These calculated values have been blurred a little, so none is exact

approximate HSE06 gives Hf on Si's site next to a vacancy of Si in alpha-quartz SiO2 in P3221 (remark: Hf_Si–v_Si(-4) can rearrange into a lower defect; Hf_Si–v_Si(-4) has rearranged away from the named sites; Hf_Si–v_Si(-4) may not be converged; Hf_Si–v_Si can rearrange into a lower defect; v_Si(-4) may not be converged) a pairing energy ((Hf<sub>Si</sub>-V<sub>Si</sub>)′′′′ formed from Hf<sub>Si</sub><sup>×</sup> + V<sub>Si</sub>′′′′, isolated defects minus complex) of 1.78 eV.

approximate HSE06 predicts that the vacancy-fluorine pair (V<sub>Hf</sub>–F<sub>O</sub>) in ferroelectric orthorhombic hafnium dioxide (remark: F_O–v_Hf can rearrange into a lower defect; v_Hf(-4) may not be converged; v_Hf can rearrange into a lower defect) has a pairing energy (Fermi energy at mid-gap, isolated defects minus complex) of 1.88 eV.

approximate HSE06 predicts that the boron-boron pair (B<sub>Si</sub>–B<sub>Si</sub>) in 3C-carborundum in F-43m has a pairing energy (Fermi energy at mid-gap, isolated defects minus complex) of -0.41 eV.

approximate HSE06 predicts that the titanium-carbon pair (Ti<sub>Zr</sub>–C<sub>O</sub>) in baddeleyite (zirconium oxide) (remark: some electrons of C_O–Ti_Zr(-3) may be the host's own) has a pairing energy ((C<sub>O</sub>-Ti<sub>Zr</sub>)′′′ formed from C<sub>O</sub>′′ + Ti<sub>Zr</sub>′, isolated defects minus complex) of -0.47 eV.